Within ML-r2SCAN+rVV10 with HSE06 band edges, the rock-salt NdSb (100)/orthorhombic Si₂N₂O (110) interface (remark: this method failed a lab check; 4f levels left out) is found to have a Schottky barrier height for electrons of 3.9 eV.
Within ML-r2SCAN+rVV10 with HSE06 band edges, the hexagonal Pd₂Si (101̄0)/orthorhombic Rb₂PtS₂ (011) interface (remark: this method failed a lab check) is found to have a Schottky barrier height for electrons of 1.0 eV.
the fcc Au (100)/orthorhombic RuGa₂ (111) interface, fit 2 was studied in ML-r2SCAN+rVV10 with HSE06 band edges (remark: this method failed a lab check), where its Schottky barrier height for electrons equals 0.9 eV.
Within ML-r2SCAN+rVV10 with HSE06 band edges, the rhombohedral Bi (0001)/chalcopyrite CaGeN₂ (001) interface (remark: this method failed a lab check) is found to have a Schottky barrier height for electrons of 2.3 eV.
the L10 MnPt (001)/cubic PbTe (100) interface was studied in ML-r2SCAN+rVV10 with HSE06 band edges (remark: this method failed a lab check), where its Schottky barrier height for electrons equals -0.3 eV.
the orthorhombic Y₃Ge₅ (010)/cubic GaP (100) interface was studied in ML-r2SCAN+rVV10 with HSE06 band edges (remark: this method failed a lab check), where its Schottky barrier height for electrons equals 1.4 eV.
the anti-ThCr2Si2-type La₂BiO₂ (101)/wurtz-stannite Cu₂ZnSiS₄ (010) interface was studied in ML-r2SCAN+rVV10 with HSE06 band edges (remark: this method failed a lab check), where its Schottky barrier height for electrons equals 0.7 eV.
Fm-3m Al(110) on R-3m TlSbTe2(0001) was studied in ML-r2SCAN+rVV10 with HSE06 band edges (remark: this method failed a lab check), where its Schottky barrier height for electrons equals -0.1 eV.
Within ML-r2SCAN+rVV10 with HSE06 band edges, the tetragonal VNi₃ (101)/tetragonal BaMoO₄ (001) interface, fit 3 (remark: this method failed a lab check) is found to have a Schottky barrier height for electrons of 0.8 eV.
Cmcm Hf3AlN(021) on Fm-3m MnO(100) was studied in ML-r2SCAN+rVV10 with HSE06 band edges (remark: this method failed a lab check), where its Schottky barrier height for electrons equals 0.8 eV.
Within ML-r2SCAN+rVV10 with HSE06 band edges, the tetragonal TiAl (110)/rhombohedral NaRhO₂ (0001) interface (remark: this method failed a lab check) is found to have a Schottky barrier height for electrons of 2.2 eV.
Within ML-r2SCAN+rVV10 with HSE06 band edges, the TaN (101̄0) [P6̄m2]/cubic Mg₂Sn (111) interface (remark: this method failed a lab check) is found to have a Schottky barrier height for electrons of 0.4 eV.
Within ML-r2SCAN+rVV10 with HSE06 band edges, the hexagonal Re (0001)/tetragonal CuBSe₂ (101) interface (remark: this method failed a lab check) is found to have a Schottky barrier height for electrons of 1.6 eV.
Within ML-r2SCAN+rVV10 with HSE06 band edges, the cubic ScAl₃ (110)/rhombohedral RbErS₂ (0001) interface (remark: this method failed a lab check; 4f levels left out) is found to have a Schottky barrier height for electrons of 3.0 eV.
Within ML-r2SCAN+rVV10 with HSE06 band edges, the hexagonal TiB₂ (101̄2)/cubic GaP (110) interface (remark: this method failed a lab check) is found to have a Schottky barrier height for electrons of 1.2 eV.
the cubic YH₂ (111)/monoclinic As₂S₃ (010) interface was studied in ML-r2SCAN+rVV10 with HSE06 band edges (remark: this method failed a lab check), where its Schottky barrier height for electrons equals 1.2 eV.
the fcc Ag (110)/perovskite YScO₃ (110) interface was studied in ML-r2SCAN+rVV10 with HSE06 band edges (remark: this method failed a lab check), where its Schottky barrier height for electrons equals 3.3 eV.
the tetragonal TiAl (101)/orthorhombic GeAsSe (001) interface was studied in ML-r2SCAN+rVV10 with HSE06 band edges (remark: this method failed a lab check), where its Schottky barrier height for electrons equals 1.2 eV.
Within ML-r2SCAN+rVV10 with HSE06 band edges, Fd-3m LaNi2(110) on P-4m2 AlInAs2(100) [zincblende (110)] (remark: this method failed a lab check) is found to have a Schottky barrier height for electrons of 0.6 eV.
Within ML-r2SCAN+rVV10 with HSE06 band edges, I4/m Nb5Se4(100) on I-42m Cu2CdSnTe4(001) (remark: this method failed a lab check) is found to have a Schottky barrier height for electrons of 0.1 eV.
the C15 YPt₂ (100)/orthorhombic MoO₃ (100) interface was studied in ML-r2SCAN+rVV10 with HSE06 band edges (remark: this method failed a lab check), where its Schottky barrier height for electrons equals 0.2 eV.
Pm-3m Pd3Sn(110) on Pbca PdSe2(001) was studied in ML-r2SCAN+rVV10 with HSE06 band edges (remark: this method failed a lab check), where its Schottky barrier height for electrons equals 0.3 eV.
the hexagonal Mg (0001)/M'-GdTaO₄ (001) interface was studied in ML-r2SCAN+rVV10 with HSE06 band edges (remark: this method failed a lab check; 4f levels left out), where its Schottky barrier height for electrons equals 0.6 eV.
Within ML-r2SCAN+rVV10 with HSE06 band edges, the orthorhombic Nb₂C (100)/cubic ZnS (111)A interface, fit 3 (remark: this method failed a lab check) is found to have a Schottky barrier height for electrons of 1.2 eV.
Within ML-r2SCAN+rVV10 with HSE06 band edges, the hexagonal Mg (101̄1)/rhombohedral RbErS₂ (101̄4) interface (remark: this method failed a lab check; 4f levels left out) is found to have a Schottky barrier height for electrons of 0.5 eV.
Pm-3m ScAl3(111) on R-3 CaPdF6(01-12) was studied in ML-r2SCAN+rVV10 with HSE06 band edges (remark: this method failed a lab check), where its Schottky barrier height for electrons equals 1.0 eV.
Within ML-r2SCAN+rVV10 with HSE06 band edges, the tetragonal MoSi₂ (001)/TbTe₂ (100) [P2₁/c] interface (remark: this method failed a lab check; 4f levels left out) is found to have a Schottky barrier height for electrons of 0.0 eV.
the cubic YMg (110)/cubic Ge (100) interface, fit 2 was studied in ML-r2SCAN+rVV10 with HSE06 band edges (remark: this method failed a lab check), where its Schottky barrier height for electrons equals 0.5 eV.
Within ML-r2SCAN+rVV10 with HSE06 band edges, Fm-3m ScSb(100) on P21/m ThTe3(001), fit 2 (remark: this method failed a lab check) is found to have a Schottky barrier height for electrons of 0.0 eV.
Within ML-r2SCAN+rVV10 with HSE06 band edges, the CsCl-type TmTl (110)/hexagonal MoSe₂ (0001) interface (remark: this method failed a lab check; 4f levels left out) is found to have a Schottky barrier height for electrons of 0.4 eV.
P63/mmc Lu(10-11) on Fm-3m LaP(100) was studied in ML-r2SCAN+rVV10 with HSE06 band edges (remark: this method failed a lab check), where its Schottky barrier height for electrons equals -0.5 eV.
Within ML-r2SCAN+rVV10 with HSE06 band edges, the tetragonal TaO₂ (100)/orthorhombic CaB₂O₄ (101) interface (remark: this method failed a lab check) is found to have a Schottky barrier height for electrons of 2.5 eV.